Output of a DFT surrogate for known or invented materials (not simulated directly):

ML-r²SCAN+rVV10 shifted to the HSE06 gap run on KHgCl6 in #5 finished: Δn(λ → ∞) = 0.6